Formula; Symmetry; Functional; Result
Ge3Mg5; I4/mcm; ML-DFT-r2SCAN; direction-averaged coefficient of linear thermal expansion (CLTE) at 300 K 19.5 ppm/°C
BGa2LaRu2; P4/mmm; ML-DFT-r2SCAN; direction-averaged coefficient of linear thermal expansion (CLTE) at 300 K 8.3 ppm/°C
BCo3MnP; P4/mbm; ML-r2SCAN, quasi-harmonic to first order; direction-averaged linear expansion coefficient αL(300 K) computed with the r2SCAN functional 10.5 ppm/°C
Ca4O19Ta6; I23; ML-r2SCAN, quasi-harmonic to first order; direction-averaged linear expansion coefficient αL(300 K) computed with the r2SCAN functional 7.7 ppm/°C
B3C3Hf2NaNi2Ru; P4_2/nnm; ML-r2SCAN, quasi-harmonic to first order; direction-averaged linear expansion coefficient αL(300 K) computed with the r2SCAN functional 7.6 ppm/°C
Hg2MgNTi3; P-1; ML-r2SCAN, quasi-harmonic to first order; direction-averaged linear expansion coefficient αL(300 K) computed with the r2SCAN functional 11.9 ppm/°C
Ca2IrO4; I4_1/acd; ML-DFT-r2SCAN; direction-averaged coefficient of linear thermal expansion (CLTE) at 300 K 8.5 ppm/°C
Ca3Ga15SrZn5; P4/mmm; ML-r2SCAN, quasi-harmonic to first order; direction-averaged linear expansion coefficient αL(300 K) computed with the r2SCAN functional 20.0 ppm/°C
O8P2PtSr; C2/c; ML-DFT-r2SCAN; direction-averaged coefficient of linear thermal expansion (CLTE) at 300 K 7.7 ppm/°C
C4Yb3Zr; I-43d; ML-r2SCAN+rVV10, quasi-harmonic to first order; direction-averaged linear expansion coefficient αL(300 K) computed with the r2SCAN functional 8.0 ppm/°C
TeY8; P-62m; ML-DFT-r2SCAN; direction-averaged coefficient of linear thermal expansion (CLTE) at 300 K 10.9 ppm/°C
Pd3Rh13; P4/mmm; ML-r2SCAN, quasi-harmonic to first order; direction-averaged linear expansion coefficient αL(300 K) computed with the r2SCAN functional 9.3 ppm/°C
CrGe4V3; R3; ML-DFT-r2SCAN; direction-averaged coefficient of linear thermal expansion (CLTE) at 300 K 14.1 ppm/°C
Zr2TaC; R-3m; ML-r2SCAN, quasi-harmonic to first order; direction-averaged linear expansion coefficient αL(300 K) computed with the r2SCAN functional 6.1 ppm/°C
GeO4Pb; P2/m; ML-r2SCAN, quasi-harmonic to first order; direction-averaged linear expansion coefficient αL(300 K) computed with the r2SCAN functional 6.7 ppm/°C
Co14Si9Ta21Zr; Fd-3m; ML-r2SCAN, quasi-harmonic to first order; direction-averaged linear expansion coefficient αL(300 K) computed with the r2SCAN functional 6.6 ppm/°C
CrPd3; P63/mmc; ML-DFT-r2SCAN; direction-averaged coefficient of linear thermal expansion (CLTE) at 300 K 12.5 ppm/°C
Al6Ge5; R-3c; ML-DFT-r2SCAN; direction-averaged coefficient of linear thermal expansion (CLTE) at 300 K 8.8 ppm/°C
AlLa2O12SbTa2; P-1; ML-r2SCAN, quasi-harmonic to first order; direction-averaged linear expansion coefficient αL(300 K) computed with the r2SCAN functional 5.3 ppm/°C
GeOTaV; P3m1; ML-r2SCAN, quasi-harmonic to first order; direction-averaged linear expansion coefficient αL(300 K) computed with the r2SCAN functional 7.7 ppm/°C
O2Th; Pbca; ML-DFT-r2SCAN; direction-averaged coefficient of linear thermal expansion (CLTE) at 300 K 7.5 ppm/°C
CoCuGa2; Cmcm; ML-DFT-r2SCAN; direction-averaged coefficient of linear thermal expansion (CLTE) at 300 K 15.5 ppm/°C
CdCu2GeO4; I-42m; ML-r2SCAN+rVV10; direction-averaged coefficient of linear thermal expansion (CLTE) at 300 K 7.1 ppm/°C
Co7Pt2; Cmcm; ML-r2SCAN, quasi-harmonic to first order; direction-averaged linear expansion coefficient αL(300 K) computed with the r2SCAN functional 11.8 ppm/°C
AuGe3Te4; Amm2; ML-r2SCAN+rVV10, quasi-harmonic to first order; direction-averaged linear expansion coefficient αL(300 K) computed with the r2SCAN functional 18.5 ppm/°C
TlV12SnSe4S4; F222; ML-r2SCAN, quasi-harmonic to first order; direction-averaged linear expansion coefficient αL(300 K) computed with the r2SCAN functional 13.4 ppm/°C
PdS18Sc7Ta3; R-3m; ML-DFT-r2SCAN; direction-averaged coefficient of linear thermal expansion (CLTE) at 300 K 11.9 ppm/°C
Al2MgSr2; Immm; ML-r2SCAN, quasi-harmonic to first order; direction-averaged linear expansion coefficient αL(300 K) computed with the r2SCAN functional 17.0 ppm/°C
Al2CHfO7; Pmmn; ML-r2SCAN, quasi-harmonic to first order; direction-averaged linear expansion coefficient αL(300 K) computed with the r2SCAN functional 4.5 ppm/°C
Ir3Zn22; C2/m; ML-r2SCAN, quasi-harmonic to first order; direction-averaged linear expansion coefficient αL(300 K) computed with the r2SCAN functional 15.9 ppm/°C
Ge4LaPd; P4_2/mbc; ML-r2SCAN, quasi-harmonic to first order; direction-averaged linear expansion coefficient αL(300 K) computed with the r2SCAN functional 14.3 ppm/°C
Hf7W8Zr; Fd-3m; ML-DFT-r2SCAN; direction-averaged coefficient of linear thermal expansion (CLTE) at 300 K 5.7 ppm/°C